* orthorhombic NdNiAl₂ [Cmcm]: ML-DFT (r2SCAN) plasma frequency 3.68 eV
* orthorhombic HfTi₅Ru₆ [Immm]: ML-DFT (r2SCAN) plasma frequency 4.09 eV
* monoclinic NaK₃Rh₂S₆ [C2/m]: ML-DFT (r2SCAN) plasma frequency 1.21 eV
* tetragonal Si₃AsIr₂Pt₂ [I4mm]: ML-DFT (r2SCAN) plasma frequency 4.32 eV
* orthorhombic CaTa₂F₁₁ [Ibam]: ML-DFT (r2SCAN) plasma frequency 0.44 eV
* tetragonal IrPt₃Mg₄ [P4/mmm]: ML-DFT (r2SCAN) plasma frequency 5.78 eV
* tetragonal Sc₃Ti₂Al₂Cu₁₀Pt₃ [I4/mmm]: ML-DFT (r2SCAN) plasma frequency 3.20 eV
* monoclinic Co₁₆Ru₄₇Zn [Cm]: ML-DFT (r2SCAN) plasma frequency 3.00 eV
* hexagonal NdPt₂B [P6₂22]: ML-DFT (r2SCAN) plasma frequency 2.22 eV
* tetragonal Hf₂Ti₂NiS₇ [P4mm]: ML-r²SCAN, from the Fermi surface mean plasma frequency 1.18 eV
* monoclinic NiRh₆Ir [C2/m]: ML-DFT (r2SCAN) plasma frequency 4.91 eV
* YTi7Sb2 [I4/mmm]: ML-DFT (r2SCAN) plasma frequency 2.03 eV
* monoclinic AuSc₄Se₃ [P2/c]: ML-DFT (r2SCAN) plasma frequency 2.18 eV
* tetragonal Ti₈PdMn₃ [P4/mmm]: ML-DFT (r2SCAN) plasma frequency 3.26 eV
* monoclinic Hf₄GaSn [C2/m]: ML-DFT (r2SCAN) plasma frequency 3.58 eV
* Mn4Zr3C8 [C2/m]: ML-DFT (r2SCAN) plasma frequency 2.22 eV
* triclinic CeSb₂Te [P1̄]: ML-r²SCAN+rVV10, from the Fermi surface mean plasma frequency 2.41 eV
* rhombohedral Zn₃AgAl₄ [R3m]: ML-DFT (r2SCAN) plasma frequency 8.12 eV
* monoclinic Zr₂Mo₄Zn₃B₃ [C2/c]: ML-DFT (r2SCAN) plasma frequency 2.23 eV
* triclinic BaCa₅Mg₁₀Zn₂Ag₈ [P1̄]: ML-DFT (r2SCAN) plasma frequency 3.73 eV
* monoclinic Au₂ZnSn [P2₁/m]: ML-DFT (r2SCAN) plasma frequency 7.01 eV
* rhombohedral Y₈Mg₈Al₈Ag₇Pd [R3m]: ML-DFT (r2SCAN) plasma frequency 2.49 eV
* tetragonal La₅In₂Sb [I4/mcm]: ML-DFT (r2SCAN) plasma frequency 1.77 eV
* Y4BSe3 [R-3m]: ML-r²SCAN+rVV10, from the Fermi surface mean plasma frequency 3.17 eV